All results below come from a machine-learned surrogate that estimates what the named method would give; none is a calculation or measurement. Some random noise has been added.

ML-predicted r2SCAN+rVV10 interfacial work of separation for the Au(001)/CaMoO4(001) boundary decorated with a sheet density of 1.2e15 F atoms per cm² (remark: this method failed a lab check: a work of adhesion's change between two substrates): 0.8 J/m².
Based on ML-predicted r2SCAN, the impurity-modified work of separation for Pt(001) on SrMoO4(112) with F at 3.7 atoms per nm² between them (remark: not checked against measurements) is estimated at about 0.7 J/m².
For the Na(110)/Si-terminated CoSi(111) stack with 8.3 atoms/nm² of H between the layers (remark: not checked against measurements), the relaxed separation work (lower of the values for leaving the impurity on the film or on the substrate) expected from ML-predicted r2SCAN is 1.2 J/m².
For reference, the ML-predicted r2SCAN film-substrate work of separation (including relaxation, with the impurity remaining on the surface where it is more stable) for a film of Au(111) on baddeleyite-structured HfO2(-111) with Cl at 9.2 atoms per nm² at the interface (remark: not checked against measurements) is 0.34 J/m².
For the Au(111)/NiSi2(110) interface with F at a dose of 3.7e14 cm^-2 (remark: not checked against measurements), the interfacial work of separation (both surfaces relaxed, impurity retained by the one that binds it more strongly) expected from ML-predicted r2SCAN is about 0.71 J/m².
Within ML-predicted r2SCAN, the best-site segregation energy (interface minus semiconductor interior) for the Sb-on-Si substitution in the interfacial region of W (bcc)/Si(110) (remark: an idealized interface) comes to about -0.7 eV.
The ML-predicted r2SCAN value of the segregation energy for one Ga atom in place of a host Ge atom at the interface that Ge(110) forms with Nb2AlC (MAX phase) (remark: an idealized interface) is about -0.78 eV.
Note that the ML-predicted HSE06 E_b (neutral pair from neutral constituents, energy released on pairing) for the Sb-H pair (Sb_Ti–H_i) in anatase (titania) is about 1.0 eV.
ML-predicted HSE06 predicts the binding energy Eb for neutral defects (> 0 is attractive) for a complex of substitutional antimony on the oxygen site and an interstitial molybdenum atom in antiferrodistortive SrTiO₃ to be about 3.3 eV.
Based on ML-predicted r2SCAN, the dopant segregation energy (best interface site relative to the semiconductor interior, negative if the interface is preferred) for interstitial Cl at the interface between HfGa2 and Ge(100) (remark: an idealized interface) is estimated at -2.40 eV.
The predicted interstitial trapping energy (energy before capture minus energy after, neutral charge states throughout) for a single S interstitial attached to a vacancy whose nearest neighbours include three Sb in silicon-I, using ML-predicted HSE06, is 1.60 eV.
Estimated Eb for neutral pair from neutral constituents (> 0 is attractive) for the complex formed by a Ba atom occupying a Ge lattice site and Ru at an interstitial site in zinc-blende SiGe (an ordered alloy) (ML-predicted HSE06): 2.3 eV.
The dopant segregation energy (best interface site relative to the semiconductor interior, negative if the interface is preferred) that ML-predicted r2SCAN assigns to the Na interstitial at the plane of contact between Ga and SiGe(100) (remark: an idealized interface) is -1.7 eV.
With the ML-predicted r2SCAN functional, the relaxed interfacial work of separation for NiAl(110) bonded to YB2(10-11) with 1.3e15 H atoms per square centimetre in between (remark: not checked against measurements) works out to 0.9 J/m².
In the case of Pd(001)/RuO2(100) with 1.2e15 O atoms per square centimetre between film and substrate (remark: this method has passed no lab check, and failed one on pairs that react), the relaxed adhesion energy (work per area to split the interface, minimized over which surface keeps the impurity) from ML-predicted r2SCAN+rVV10 is 1.59 J/m².
